ML estimates for possibly hypothetical materials (not simulated directly)

compound & method & remark & static relative permittivity \\
\hline
amorphous Ca$_{0.55}$Zr$_{0.45}$O$_{0.725}$N$_{0.483}$ & ML-r2SCAN & a learned potential made the glass & 19 \\
amorphous Cu55Hf45 oxide & ML-r2SCAN & a learned potential made the glass & 17 \\